# Output of a DFT surrogate

Q: What does ML-r2SCAN meta-GGA give for Ba4Sr4Ca5 (space group I4/m)?
A: The shear modulus is 5.9 GPa.

Task: estimate the ML-r2SCAN+rVV10 with HSE06 band edges result for a film of monoclinic Ga2O3(100) on tetragonal BiOF(001).
Answer: valence offset (film less substrate) 0.14 eV

Task: estimate the ML-r2SCAN with HSE06 band edges result for a Zr5Pb3/GaAs(110) stack (remark: this method failed a lab check).
Answer: electron barrier 0.49 eV

Task: estimate the ML-r2SCAN+rVV10 with HSE06 band edges result for 1L MoSe2 on a Sc(0001) electrode (remark: this method failed a lab check).
Answer: electron barrier 0.71 eV

Q: What does ML-r2SCAN+U give for Sr3CaCo2TcO8 (space group P-3m1)?
A: The mean electron mass is 4.9 m_e.

Q: What does ML-r2SCAN+U give for CaTa4VO12 (space group P1)?
A: The bulk modulus is 144 GPa.

Q: What does ML-r2SCAN with HSE06 band edges give for a Te atom occupying a Ge lattice site in Ge5Si11 (space group Cm) (remark: further charges may be stable)?
A: The transition level above valence band (0/-1) is 1.27 eV.

Q: What does ML-r2SCAN+U give for SrTi7V4CoO24 (space group P-1)?
A: The hole mass is 15.4 m_e.

Q: What does ML-r2SCAN+rVV10 give for the Pt(111)/Zr-terminated orthorhombic perovskite-structured CaZrO3(010) interface (remark: this method failed a lab check)?
A: The work of separation is 1.55 J/m².

Task: estimate the ML-r2SCAN meta-GGA result for the interface between RuSc and a-ZrO2 (remark: a learned potential made the glass; this method failed a lab check).
Answer: effective work function 3.69 eV

Q: What does ML-r2SCAN meta-GGA give for amorphous Al76Si12Zr12 oxynitride with 33% N (remark: a learned potential made the glass)?
A: The static dielectric constant is 10.7.

Q: What does ML-r2SCAN+rVV10 give for BeIn2SiS7 (space group P32) (temperature: 300)?
A: The mean lattice thermal conductivity with one isotope of each element at 300 K by the Boltzmann equation in r2SCAN is 2.19 W/(m K).